Machine-learning estimates, not calculations

| Crystal | Symmetry | System | Method | Result |
|---|---|---|---|---|
| β-Si3N4 | - | C_Si-Zn_Si pair | ML-predicted HSE06 | charge-neutral pair binding energy 1.32 eV |
| cubic Y2O3 | Ia-3 | Li_i defect next to one F atom in place of a host O atom | ML-estimated HSE06 | pair binding energy at total charge -1 0.37 eV |
| β-Ga2O3 | - | C on Ga's site next to interstitial H | ML-predicted HSE06 | neutral-state association energy 1.85 eV |
| zinc-blende ZnS | - | Ag at a Zn site next to an O atom occupying a S site | ML-HSE06 | neutral binding energy 0.57 eV |